Machine-learning estimates, not calculations

cubic Y<sub>2</sub>O<sub>3</sub>, nearest-neighbor Zn<sub>Y</sub>–Zn<sub>Y</sub> pair | ML-hybrid DFT (HSE06) | binding energy (positive if they attract) (between neutral defects): 1.11 eV
zinc-blende InP (F-43m), F on P's site next to Nb on In's site | estimated hybrid DFT (HSE06) (remark: shallow levels aren't counted) | transition level above valence band (+3/+2): 0.02 eV
monoclinic ZrO2 (P21/c), Cl on O's site next to interstitial N | ML-estimated hybrid DFT (HSE06) (remark: shallow levels aren't counted) | transition level below conduction band (+4/+3): 4.09 eV
zinc-blende GaAs (F-43m), Cd on Ga's site next to Cu on Ga's site | estimated hybrid DFT (HSE06) (remark: shallow levels aren't counted) | transition level above valence band (0/-1): 0.12 eV
monoclinic HfO<sub>2</sub> (P2<sub>1</sub>/c, No. 14), nearest-neighbor Al<sub>Hf</sub>–Cu<sub>i</sub> pair | surrogate hybrid DFT (HSE06) (remark: shallow levels aren't counted) | transition level above valence band (+1/0): 2.87 eV
ZnO, Mo<sub>i</sub> migration, net charge +6 | ML-hybrid DFT (HSE06) | migration barrier: 1.88 eV
Si, nearest-neighbor Ge<sub>Si</sub>–V<sub>Si</sub> pair | ML-predicted hybrid DFT (HSE06) (remark: shallow levels aren't counted) | transition level above valence band (+1/0): 0.21 eV
AlN, nearest-neighbor Cl<sub>N</sub>–Si<sub>Al</sub> pair | ML-hybrid DFT (HSE06) | binding energy (positive if they attract) (between neutral defects): 1.54 eV
Ge, nearest-neighbor As<sub>Ge</sub>–O<sub>Ge</sub> pair | estimated hybrid DFT (HSE06) | binding energy (positive if they attract) (As_Ge(+1) + O_Ge(-2) → As_Ge–O_Ge(-1)): 1.42 eV
SiC (P6<sub>3</sub>mc, No. 186), carbon-vacancy-assisted migration of carbon-site cadmium, 4H, singly negative | ML-hybrid DFT (HSE06) | migration barrier: 4.38 eV
zinc-blende SiGe, nearest-neighbor Bi<sub>Ge</sub>–Mn<sub>i</sub> pair, ordered alloy | surrogate hybrid DFT (HSE06) | binding energy (positive if they attract) (Bi_Ge(+1) + Mn_i(0) + e⁻ → Bi_Ge–Mn_i(0)): 0.31 eV
GaN, nearest-neighbor Li<sub>Ga</sub>–Sn<sub>Ga</sub> pair | ML-predicted hybrid DFT (HSE06) | binding energy (positive if they attract) (Li_Ga(-2) + Sn_Ga(+1) → Li_Ga–Sn_Ga(-1)): 1.01 eV
MgO (Fm-3m), Na on Mg's site next to Nb on Mg's site | ML-estimated hybrid DFT (HSE06) | binding energy (positive if they attract) (Na_Mg(-1) + Nb_Mg(+2) → Na_Mg–Nb_Mg(+1)): 0.87 eV
Ga<sub>2</sub>O<sub>3</sub> (C2/m, No. 12), Cr<sub>i</sub> migration, β-phase, singly positive | ML-predicted DFT (r2SCAN) | migration barrier: 0.33 eV
alpha-SnO (P4/nmm), Al on Sn's site next to C on Sn's site | estimated hybrid DFT (HSE06) (remark: shallow levels aren't counted) | transition level above valence band (+3/+1): 0.01 eV
ZnGaInO<sub>4</sub> (P2/m, No. 10), nearest-neighbor Al<sub>In</sub>–V<sub>Ga</sub> pair, ordered alloy | estimated hybrid DFT (HSE06) | binding energy (positive if they attract) (Al_In(0) + v_Ga(0) → Al_In–v_Ga(0)): 0.18 eV